Estimates for ideal, clean interfaces

We ran estimated r2SCAN+rVV10 on rhombohedral RbLuS2(10-14) deposited on rhombohedral Sr2NI(10-14) and found that its ideal work of separation (W_sep) is 1.05 J/m2.
When NiAl(110)/W5Si3-structured W5Si3(101) is calculated with estimated r2SCAN+rVV10 (remark: this method has passed no lab check, and failed one on pairs that react), the separation work is 3.45 J/m2.
We ran estimated r2SCAN+rVV10 on Fm-3m DyH2(111) on P4/mmm MnPt(101) and found that its ideal work of separation (W_sep) is 2.36 J/m2.
When cubic PdCu3(100) deposited on tetragonal PtS(110) is calculated with estimated r2SCAN+rVV10 (remark: this method failed a lab check: work of separation), the ideal work of separation (W_sep) is 2.22 J/m2.
When cubic Ni(100) deposited on orthorhombic ScGe2(021) is calculated with estimated r2SCAN+rVV10, the ideal work of separation (W_sep) is 3.4 J/m2.
When P4/mbm V3B2(110) on R-3m RbDyO2(0001) is calculated with estimated r2SCAN+rVV10 (remark: this method failed a lab check: work of separation), the ideal work of separation (W_sep) is 0.69 J/m2.
When P41212 SiO2(101) on I-42d CuBS2(103) is calculated with estimated r2SCAN+rVV10, the ideal work of separation (W_sep) is 1.93 J/m2.
We ran estimated r2SCAN+rVV10 on tetragonal IrO2(110) deposited on hexagonal Pd2Ge(10-10) and found that its ideal work of separation (W_sep) is 2.14 J/m2.
When P63/mmc Ho(0001) on R-3m RbHoSe2(10-14) is calculated with estimated r2SCAN+rVV10 (remark: this method failed a lab check: work of separation), the ideal work of separation (W_sep) is 1.22 J/m2.
We ran estimated r2SCAN+rVV10 on cubic LaTe(100) deposited on orthorhombic MoGe2(101) and found that its ideal work of separation (W_sep) is 1.91 J/m2.
We ran estimated r2SCAN+rVV10 on R-3 Pd20Te7(11-20) on P4/mbm Hf3Ge2(100) and found that its ideal work of separation (W_sep) is 3.79 J/m2.
When cubic ScAl3(110) deposited on cubic Rb2O(111) is calculated with estimated r2SCAN+rVV10 (remark: this method failed a lab check: work of separation), the ideal work of separation (W_sep) is 1.07 J/m2.
We ran estimated r2SCAN+rVV10 on cubic LaSb(100) deposited on cubic ZnSe2(100) (remark: this method failed a lab check: work of separation) and found that its ideal work of separation (W_sep) is 1.01 J/m2.
We ran estimated r2SCAN+rVV10 on cubic KMgH3(110) deposited on rhombohedral CaSnF6(01-12) and found that its ideal work of separation (W_sep) is 1.03 J/m2.
We ran estimated r2SCAN+rVV10 on Pm-3n Nb3Sn(110) on R-3m Ti5Al2C3(0001) and found that its ideal work of separation (W_sep) is 4.07 J/m2.
We ran estimated r2SCAN+rVV10 on trigonal SnSe2(0001) deposited on rhombohedral TlBiTe2(0001) and found that its ideal work of separation (W_sep) is 0.3 J/m2.
We ran estimated r2SCAN+rVV10 on cubic Al(100) deposited on tetragonal Cu2CdGeSe4(001) (remark: this method failed a lab check: work of separation) and found that its ideal work of separation (W_sep) is 1 J/m2.
We ran estimated r2SCAN+rVV10 on hexagonal Ru7B3(0001) deposited on trigonal CaI2(0001) (remark: this method failed a lab check: work of separation) and found that its ideal work of separation (W_sep) is 0.61 J/m2.
When cubic Ti2C(111) deposited on hexagonal Ti(10-11) is calculated with estimated r2SCAN+rVV10, the ideal work of separation (W_sep) is 5.18 J/m2.
We ran estimated r2SCAN+rVV10 on orthorhombic PbBr2(001) deposited on tetragonal PbClF(001) and found that its ideal work of separation (W_sep) is 0.28 J/m2.
We ran estimated r2SCAN+rVV10 on cubic Ti3AlN(100) deposited on trigonal Ta2C(01-11) and found that its ideal work of separation (W_sep) is 4.01 J/m2.
We ran estimated r2SCAN+rVV10 on tetragonal MoSi2(110) deposited on cubic Pt(111) and found that its ideal work of separation (W_sep) is 4.51 J/m2.
We ran estimated r2SCAN+rVV10 on P-6m2 MoP(0001) on Fm-3m LaBi(100) and found that its ideal work of separation (W_sep) is 2.43 J/m2.
When orthorhombic PtGe(001) deposited on hexagonal Tm(0001) is calculated with estimated r2SCAN+rVV10, the ideal work of separation (W_sep) is 3.84 J/m2.